These calculated values have been blurred a little, so none is exact

approximate hybrid DFT (HSE06) gives vanadium at the Si position adjacent to interstitial H in 4H-silicon carbide a complex binding energy for vanadium_Si (q = -1) + H_i (q = -1) ⇌ (vanadium_Si-H_i) (q = -2) (positive = bound) of 0.22 eV.

approximate HSE06 predicts that Ge on Al's site next to Zn on Al's site in α-Al2O3 (R-3c) (remark: some electrons of Ge_Al–Zn_Al(-4) may be the host's own; Ge_Al–Zn_Al(-4) may not be converged; some electrons of Ge_Al(-3) may be the host's own) has a reaction energy gain for Ge_Al(-3) + Zn_Al(-1) → Ge_Al–Zn_Al(-4) of -1.28 eV.

approximate HSE06 gives the 1NN complex of Hf on the Al sublattice with one Si atom in place of a host Al atom in 2H-AlN a complex binding energy, Hf_Al(0) + Si_Al(+1) → Hf_Al–Si_Al(+1) of 0.24 eV.

approximate HSE06 gives the nearest-neighbour pair of La on the Zr sublattice and substitutional Y on the Zr site in monoclinic ZrO2 (P21/c) an energy gain upon La_Zr(-1) + Y_Zr(-1) → La_Zr–Y_Zr(-2) of 0.04 eV.